Crystal & Symmetry & Case & Method & Result \\
\hline
Li₂MgCl₄ & Imma, no. 74 & - & ML-r²SCAN+rVV10 shifted to the HSE06 gap & birefringence at 589 nm 0.0076 \\
LaMn2Al8Ir4 & P-3m1 & - & ML-DFT (r2SCAN) & magnetisation 0.008 T \\
Ba12SrCa3Ge8 & Ibam & - & ML-DFT (r2SCAN) & vibrational free energy (600 K) -256 meV/atom \\
CsClO₂ & P3₁21, no. 152 & - & ML-r²SCAN shifted to the HSE06 gap & birefringence at long wavelengths 0.124 \\
CaTmNaTeSe₂ & P2/c, no. 13 & - & ML-r²SCAN+rVV10 & hole density of states mass 0.83 m_e \\
Ni₅Ga₃ & Pmma, no. 51 & neutral vacant Ni site & ML-DFT (r2SCAN) & change of the net moment by a vacancy 0.005 μB \\
Sc₄SbCl₆ & Pbam, no. 55 & - & ML-DFT (r2SCAN) & interband ε2 (5 eV) 2.53 \\
ScNi(MoO4)(OH)3 & P212121 & - & ML-r²SCAN+U & electron density of states mass 9.3 m_e \\
La₄RhCr₃ & Pmm2, no. 25 & - & ML-DFT (r2SCAN) & elastic constant (C11) 73 GPa \\
La₄CoCuRh₆ & C2, no. 5 & - & ML-DFT (r2SCAN) & largest atomic moment 1.93 μB \\
ordered Bi₂Te₁.₅Se₁.₅ & Cm, no. 8 & - & ML-r²SCAN+rVV10 and r²SCAN & elastic constant (C33) 42 GPa \\
Na2Ag4Ge3Te3S6 & P-4 & - & ML-DFT (r2SCAN) & isochoric specific heat at 298 K 0.330 J/(g K) \\
La₈SiBi₃Te₄ & I4/mmm, no. 139 & - & ML-r²SCAN+rVV10 & absorption of a small sphere in water (400 to 700 nm) 12.0 μm²/μm³ \\
Pt₄TeSe₄ & P3̄m1, no. 164 & - & ML-DFT (r2SCAN) & volume 21.3 Å³ per atom \\
Ca₂Rh₃AlSi₄ & P4̄m2, no. 115 & - & ML-DFT (r2SCAN) & daylight through a 10 nm film 44.5 % \\
K₂Lu₂Si₃O₁₀ & Fdd2, no. 43 & - & ML-DFT (r2SCAN) & electron density of states mass 0.47 m_e \\